Q: What does ML-r²SCAN+rVV10 give for non-crystalline Y2O3/La2O3-doped SiO2 (15.2 mol% Y2O3 and 6.1 mol% La2O3) (remark: a learned potential made the glass)?
A: The modulus of elasticity is 79 GPa.

Task: estimate the ML-r²SCAN+rVV10 result for non-crystalline S28Se72 (remark: a learned potential made the glass).
Answer: modulus of elasticity 10.7 GPa

Task: estimate the ML-r²SCAN+rVV10 result for non-crystalline ZrO2-Al2O3-GeO2 (28.2 mol% Al2O3 and 7.7 mol% GeO2, balance ZrO2) (remark: a learned potential made the glass).
Answer: modulus of elasticity 141 GPa

Q: What does ML-r²SCAN+rVV10 give for non-crystalline Ta0.76Bi0.17Al0.07O2.26 (remark: a learned potential made the glass)?
A: The modulus of elasticity is 83 GPa.

Task: estimate the ML-r²SCAN+rVV10 result for non-crystalline Hf0.83Ba0.17OxNy (N/(N+O) = 0.49) (remark: a learned potential made the glass).
Answer: modulus of elasticity 120 GPa

Task: estimate the ML-r²SCAN+rVV10 result for non-crystalline TiO2-Nb2O5-Bi2O3 (19.6 mol% Nb2O5 and 11.1 mol% Bi2O3, balance TiO2) (remark: a learned potential made the glass).
Answer: modulus of elasticity 92 GPa

Q: What does ML-r²SCAN+rVV10 give for non-crystalline Al2O3-doped MgO (22.7 mol% Al2O3) (remark: a learned potential made the glass)?
A: The modulus of elasticity is 130 GPa.

Q: What does ML-r²SCAN+rVV10 give for non-crystalline As8Ge55S37 (remark: a learned potential made the glass)?
A: The modulus of elasticity is 46.4 GPa.